Estimated by a model fitted to DFT

Task: estimate the ML-estimated HSE06 result for the first-neighbour pair formed by the P_Hf substitutional defect and the P-on-Zr substitution in HfZrO4 (space group Pc) (an ordered alloy).
Answer: binding energy (positive if they attract) (P_Hf(+1) + P_Zr(+2) → P_Hf–P_Zr(+3)) 0.73 eV

Q: What does ML-HSE06 give for the C_Hf-F_O complex in monoclinic HfO2?
A: The binding energy (positive if they attract) (C_Hf(0) + F_O(+1) → C_Hf–F_O(+1)) is 0.77 eV.

Task: estimate the ML-predicted HSE06 result for Sn on Ge's site next to a vacancy of Si in zinc-blende SiGe (space group F-43m) (an ordered alloy).
Answer: binding energy evaluated at the conduction band's bottom 0.7 eV

Task: estimate the surrogate HSE06 result for a nearest-neighbor pair of a fluorine atom at an interstitial site and oxygen on the silicon site in α-quartz SiO2 (space group P3221).
Answer: binding energy (positive if they attract) (O_Si(-2) + F_i(-1) → O_Si–F_i(-3)) -0.71 eV

Q: What does surrogate HSE06 give for Ca on the Ga sublattice directly beside substitutional Se on the N site in wurtzite GaN?
A: The E_B (neutral) is 3.11 eV.

Task: estimate the ML-estimated HSE06 result for vanadium in an interstitial position neighboring Ni in an interstitial position in diamond cubic Si.
Answer: binding energy of the complex for (Niᵢ-vanadiumᵢ)²⁺ formed from Niᵢ⁰ + vanadiumᵢ²⁺ (positive = bound) 0.19 eV

Task: estimate the ML-predicted HSE06 result for Y on In's site next to interstitial Cl in cubic In2O3.
Answer: binding energy when E_F lies at mid-gap 0.26 eV

Task: estimate the estimated HSE06 result for Nb on Ga's site next to Sn on Ga's site in crystalline InGaZnO4, with Ga and Zn ordered in rows.
Answer: binding energy of the complex formed via Nb_Ga(+2) + Sn_Ga(+1) + e⁻ → Nb_Ga–Sn_Ga(+2) -0.52 eV

Task: estimate the ML-HSE06 result for La substituting for Ti next to Sb substituting for Ti in anatase TiO2.
Answer: binding energy of the pair in charge state +3 -0.16 eV

Task: estimate the estimated HSE06 result for the Be_Si-C_N complex in β-Si3N4.
Answer: binding energy of the pair in charge state -2 -0.06 eV

Task: estimate the ML-predicted HSE06 result for a complex of interstitial Mn and an extra, interstitial O atom in β-Ga2O3 (space group C2/m).
Answer: fixed-charge binding energy (q = +3) 0.24 eV

Task: estimate the ML-estimated HSE06 result for the Be_Al-Nb_Al pair in theta-Al2O3 (space group C2/m).
Answer: binding energy (positive if they attract) (Fermi level at the conduction band's bottom) -0.12 eV